- Ba13In2 (P-1): ML-r²SCAN formation energy -0.14 eV per atom